crystal & symmetry & theory & VLT (10 nm film) [%] \\
\hline
Nb3 Sc1 Ta3 & #11 & ML-r²SCAN & 30.5 \\
Ni6Pt2Au & P-3m1 & ML-r²SCAN & 21.8 \\
Ca1 Mg6 Zn6 & #73 & ML-r²SCAN & 18.1 \\
La2ScPd3Te4 & P-4m2 & ML-r²SCAN & 35.0 \\
Nb2RhPt & P21/m & ML-r²SCAN & 14.4 \\
Pd7 Pt8 Rh3 Sn1 Zr1 & #216 & ML-r²SCAN & 19.5 \\
Al9 Ca1 Rh2 & #191 & ML-r²SCAN & 12.1 \\
Hf1 Nb2 Pt1 & #99 & ML-r²SCAN & 18.1 \\
Sc3LuAsO & Immm & ML-r²SCAN & 38.5 \\
Ag3 La2 Mg1 & #194 & ML-r²SCAN & 31.5 \\
Ca4 Fe1 Ga12 & #229 & ML-r²SCAN & 19.4 \\
Pd8 Sb2 Se1 & #12 & ML-r²SCAN & 29.2 \\